Properties predicted by machine learning for materials that may not exist

| Compound | Symmetry | System | Method | Remark | Result |
|---|---|---|---|---|---|
| cubic PdCu | Pm-3m, no. 221 | neutral Cu monovacancy (VCu), copper chemical potential at its upper limit | ML-r2SCAN meta-GGA | - | E_form 1.27 eV |
| rhombohedral CsAg2P6O18 | R3m, no. 160 | 300 K | ML-r2SCAN meta-GGA | - | isotopically pure lattice thermal conductivity 1.09 W/mK |
| rhombohedral Y4Ti3SnO14 | R-3m, no. 166 | - | an ML model of an optimally tuned hybrid with spin-orbit coupling | - | estimated band-gap energy 5.18 eV |
| Ag3Sn/GaAs(100) stack | - | - | ML-r²SCAN with HSE06 band edges | this method failed a lab check | n-type SBH 0.79 eV |
| monoclinic LuScTa2P3O15 | P2, no. 3 | - | ML-r2SCAN meta-GGA | - | hole eff. mass 10.6 m₀ |
| monoclinic CsLaSiS4 | P2_1/m, no. 11 | - | ML-r2SCAN meta-GGA | - | hole eff. mass 1.32 m₀ |
| a-Si0.6Al0.4O0.72N0.72 | - | - | ML-r²SCAN+rVV10 | a learned potential made the glass | Young's modulus of elasticity 179 GPa |
| amorphous Sb35Si12S53 | - | - | ML-r²SCAN+rVV10 | a learned potential made the glass | ΔEf -0.33 eV atom⁻¹ |
| solid solution of bismuth in nickel at a temperature of 500 K | - | - | ML-r2SCAN meta-GGA | - | free energy of solute segregation to grain boundaries -1.16 eV |
| Sb2S4O13 | R3c | N on O's site | ML-HSE06 hybrid DFT | further charges may be stable | ε(+/0) − Ev 0.95 eV |
| crystalline ScZrN2 deposited on Al2O3, with 4.5 O/nm² at the interface | - | - | ML-r2SCAN meta-GGA | a learned potential made the glass | work of separation W_sep without relaxation 4.58 J/m^2 |
| LaRh2(111)/Ba3P2O8(01-15) Schottky contact | - | - | ML-r²SCAN+rVV10 with HSE06 band edges | this method failed a lab check | n-type SBH 2.22 eV |
| Zn0.125Cd0.875S0.5Te0.5/Al0.375Ga0.625Sb on GaSb(110) | - | - | ML-HSE06 + SOC | this method failed a lab check | VBO (first layer relative to the second layer) -1.07 eV |
| Rh2HfIn | I4/mmm | neutral In vacancy, In-rich | ML-r2SCAN meta-GGA | - | E_form 2.75 eV |
| film of TaO2(100) on MgI2(01-11), lattice match 3 | - | - | ML-r²SCAN+rVV10 | this method failed a lab check | work of separation 0.54 J/m^2 |
| MgP4O6Cl10 | P-1 | (111) surface | ML-r²SCAN+rVV10 | - | surface energy σ 0.12 J/m^2 |